Approximate values from a learned model

Q: What does ML-HSE06 give for NVO4 [Pma2]?
A: The maximum atomic magnetic moment μ_max is 0.9 μ_B.

Task: estimate the ML-r²SCAN+U result for Cu3NO3 [C2/m].
Answer: maximum atomic magnetic moment μ_max 0.6 μ_B